Estimated by a model fitted to DFT

Calculations on Sr-ended SrHfO3(101) covered by Y(0001) with estimated r2SCAN+rVV10 (remark: this method failed a lab check: a work of adhesion's change between two substrates) yield a separation work of 1.4 J m-2.

With estimated r2SCAN+rVV10, we obtain for Nb(110) on HfGeO4(001) (scheelite structure) (remark: this method failed a lab check: a work of adhesion's change between two substrates) a separation work of 2.98 J m-2.

Calculations on P63/mmc Mg(0001) on P63/mmc InSe(0001) with estimated r2SCAN+rVV10 (remark: this method failed a lab check: work of separation) yield an ideal work of separation (W_sep) of 0.29 J m-2.

Calculations on orthorhombic Si2CN4(100) deposited on rock-salt NaH(100) with estimated r2SCAN+rVV10 yield an ideal work of separation (W_sep) of 1.25 J m-2.

With estimated r2SCAN+rVV10, we obtain for cubic HoTl(110) deposited on tetragonal PdHg(110) an ideal work of separation (W_sep) of 2.19 J m-2.

With estimated r2SCAN+rVV10, we obtain for Cmcm ZrSi2(001) on I41/a CaWO4(001) (remark: this method failed a lab check: work of separation) an ideal work of separation (W_sep) of 0.84 J m-2.

Calculations on R-3m KErTe2(0001) on R-3m Sr2NBr(0001) with estimated r2SCAN+rVV10 yield an ideal work of separation (W_sep) of 0.19 J m-2.

With estimated r2SCAN+rVV10, we obtain for hexagonal Mg(10-10) deposited on monoclinic ScTaO4(110) (remark: this method failed a lab check: work of separation) an ideal work of separation (W_sep) of 1.05 J m-2.

With estimated r2SCAN+rVV10, we obtain for Im-3m Mo(110) on I4/mcm Pt3Ge(211) an ideal work of separation (W_sep) of 4.71 J m-2.

With estimated r2SCAN+rVV10, we obtain for chalcopyrite AgGaTe2(110) deposited on rhombohedral RbHoS2(10-14) an ideal work of separation (W_sep) of 0.43 J m-2.

Calculations on pyrochlore Bi2Ru2O7(111) deposited on trigonal CaMg2Bi2(0001) with estimated r2SCAN+rVV10 (remark: this method failed a lab check: work of separation) yield an ideal work of separation (W_sep) of 1.47 J m-2.

Calculations on antiperovskite Ti3InN(111) deposited on tetragonal AlInAs2(100) [zincblende (110)] with estimated r2SCAN+rVV10 (remark: this method failed a lab check: work of separation) yield an ideal work of separation (W_sep) of 2.07 J m-2.

Calculations on Fm-3m K2Pt(110) on Fm-3m PrN(100) with estimated r2SCAN+rVV10 yield an ideal work of separation (W_sep) of 0.74 J m-2.

Calculations on fcc Pd(111) deposited on orthorhombic Hf3AlN(001) with estimated r2SCAN+rVV10 yield an ideal work of separation (W_sep) of 4.84 J m-2.

With estimated r2SCAN+rVV10, we obtain for tetragonal TiAlN2(001) [rock salt (100)] deposited on CsCl-type PrCd(100) an ideal work of separation (W_sep) of 1.66 J m-2.

With estimated r2SCAN+rVV10, we obtain for hexagonal Ru7B3(0001) deposited on cubic RuAl(111) an ideal work of separation (W_sep) of 4.93 J m-2.

With estimated r2SCAN+rVV10, we obtain for tetragonal ZnGa2Te4(100) deposited on PbFCl-type LaSF(001) an ideal work of separation (W_sep) of 0.26 J m-2.

With estimated r2SCAN+rVV10, we obtain for fcc Al(100) deposited on L12 VRh3(100) an ideal work of separation (W_sep) of 5.23 J m-2.

With estimated r2SCAN+rVV10, we obtain for tetragonal MgAs4(100) deposited on orthorhombic CoAsS(010) an ideal work of separation (W_sep) of 0.44 J m-2.

With estimated r2SCAN+rVV10, we obtain for fcc Co(110) deposited on hexagonal NbN(10-11) an ideal work of separation (W_sep) of 3.83 J m-2.

With estimated r2SCAN+rVV10, we obtain for rhombohedral RbLuSe2(10-14) deposited on orthorhombic InS(010) an ideal work of separation (W_sep) of 0.84 J m-2.

Calculations on P4/nmm InBi(001) on R-3 BaSnF6(01-12) with estimated r2SCAN+rVV10 (remark: this method failed a lab check: work of separation) yield an ideal work of separation (W_sep) of 0.35 J m-2.

Calculations on tetragonal Ti5Te4(100) deposited on δ-Ni2Si(001) with estimated r2SCAN+rVV10 yield an ideal work of separation (W_sep) of 1.58 J m-2.

Calculations on monoclinic TaSe3(10-1) deposited on hexagonal Zr(10-10) with estimated r2SCAN+rVV10 yield an ideal work of separation (W_sep) of 2.45 J m-2.

Calculations on P63/mmc Nb2AlC(10-10) on Pm-3m Sc3InN(110) with estimated r2SCAN+rVV10 yield an ideal work of separation (W_sep) of 2.19 J m-2.

With estimated r2SCAN+rVV10, we obtain for P63/mmc Re(0001) on F-43m BeS(100) (remark: this method failed a lab check: work of separation) an ideal work of separation (W_sep) of 1.99 J m-2.

With estimated r2SCAN+rVV10, we obtain for NbSi2(11−21) covered by Al(111) (remark: this method has passed no lab check, and failed one on pairs that react) a separation work of 2.69 J m-2.

With estimated r2SCAN+rVV10, we obtain for tetragonal HfSiS(001) deposited on tetragonal ZrO2(001) (remark: this method failed a lab check: work of separation) an ideal work of separation (W_sep) of 2.05 J m-2.

With estimated r2SCAN+rVV10, we obtain for tetragonal SrGa4(112) deposited on bcc K(110) an ideal work of separation (W_sep) of 0.8 J m-2.

With estimated r2SCAN+rVV10, we obtain for β′-NbRu(101) deposited on orthorhombic Pd3Te2(010) an ideal work of separation (W_sep) of 2.93 J m-2.

Calculations on L12 VIr3(111) deposited on hexagonal C(0001) with estimated r2SCAN+rVV10 yield an ideal work of separation (W_sep) of 0.48 J m-2.

Calculations on Pm-3m VTc(100) on I-42d AgAlSe2(101) with estimated r2SCAN+rVV10 (remark: this method failed a lab check: work of separation) yield an ideal work of separation (W_sep) of 2.5 J m-2.